Values estimated by a neural network (not first-principles results).

ML-r²SCAN+rVV10 with HSE06 band edges run on Ru(0001) on Li3PO4(110) (lithiophosphate structure) finished: n-SBH = 4.6 eV
ML-r²SCAN+rVV10 with HSE06 band edges run on film of Ag(111) on zircon-structured YPO₄(100) finished: n-SBH = 3.6 eV
ML-r²SCAN+rVV10 with HSE06 band edges run on film of Cu(111) on fluorite-structured PbF₂(110) finished: n-SBH = 2.5 eV
ML-r²SCAN+rVV10 with HSE06 band edges run on film of Ag(001) on scheelite-structured LiYF₄(101) finished: n-SBH = 3.9 eV
ML-r²SCAN+rVV10 with HSE06 band edges run on film of Nb(110) on zircon-structured ScPO₄(100) finished: n-SBH = 1.8 eV
ML-r²SCAN+rVV10 with HSE06 band edges run on film of Al₃Sc(111) on ZrO₂(111) (baddeleyite type) finished: n-SBH = 1.0 eV
ML-r²SCAN+rVV10 with HSE06 band edges run on film of Cu₃Au(111) on HfO₂(101) (tetragonal zirconia type) finished: n-SBH = 2.4 eV
ML-r²SCAN+rVV10 with HSE06 band edges run on film of Au(111) on Hf-terminated orthorhombic perovskite-structured SrHfO₃(101) finished: n-SBH = 3.3 eV
ML-r²SCAN+rVV10 with HSE06 band edges run on film of Rh(111) on ZrO₂(001) (baddeleyite type) finished: n-SBH = 1.8 eV
ML-r²SCAN+rVV10 with HSE06 band edges run on Ni(001) on NaTaO3(120) (orthorhombic perovskite structure) finished: n-SBH = 0.4 eV
ML-r²SCAN+rVV10 with HSE06 band edges run on film of Ca(001) on spinel-structured MgAl₂O₄(001) finished: n-SBH = 1.6 eV
ML-r²SCAN+rVV10 with HSE06 band edges run on film of Cu(001) on Ca-terminated orthorhombic perovskite-structured CaZrO₃(010) finished: n-SBH = 2.0 eV
ML-r²SCAN+rVV10 with HSE06 band edges run on film of Zr(0001) on scheelite-structured HfGeO₄(001) finished: n-SBH = 1.7 eV
ML-r²SCAN+rVV10 with HSE06 band edges run on film of Re(0001) on HfO₂(111) (baddeleyite type) finished: n-SBH = 1.8 eV
ML-r²SCAN+rVV10 with HSE06 band edges run on film of V(110) on β-YF3-structured YF₃(111) finished: n-SBH = 3.4 eV
ML-r²SCAN+rVV10 with HSE06 band edges run on film of Pd(001) on BaO-terminated cubic perovskite-structured BaZrO₃(001) finished: n-SBH = 2.3 eV